Learned estimates of DFT results (not first-principles results):

ML-r²SCAN run on UPb2CaO6 [P21/c] finished: bulk modulus B = 76 GPa
ML-r²SCAN run on CuPt5 [I4/mmm] finished: bulk modulus B = 255 GPa
ML-r²SCAN run on AlTa5N8 [F-43m] finished: bulk modulus B = 287 GPa
ML-r2SCAN+rVV10 run on Cs2KMg3P3 [P4/nmm] finished: bulk modulus B = 28.8 GPa
ML-r²SCAN run on Ca5Si2N6 [C2/c] finished: bulk modulus B = 101 GPa
ML-r²SCAN run on Sr3Na6As4S12 [R3] finished: bulk modulus B = 26.4 GPa
ML-r²SCAN run on Ca2Zn4Cu3Pd19 [I-43m] finished: bulk modulus B = 144 GPa
ML-r2SCAN+rVV10 run on GeSi5C6 [P3m1] finished: bulk modulus B = 226 GPa
ML-r²SCAN run on Ni7W [Amm2] finished: bulk modulus B = 241 GPa
ML-r²SCAN run on Au6IrY [P4/mcc] finished: bulk modulus B = 148 GPa
ML-r²SCAN run on Nb2OsO6 [P21] finished: bulk modulus B = 222 GPa
ML-r2SCAN+U run on Li5Co2Fe5O12 [C2] finished: bulk modulus B = 145 GPa
ML-r²SCAN run on Tl7Sb8O28 [R-3m] finished: bulk modulus B = 154 GPa
ML-r2SCAN+U run on TiPoO4 [Fmm2] finished: bulk modulus B = 115 GPa
ML-r²SCAN run on Al2BeMgLa2B13 [Immm] finished: bulk modulus B = 167 GPa
ML-r2SCAN+rVV10 run on Ca2SeCl2 [R-3m] finished: bulk modulus B = 23.3 GPa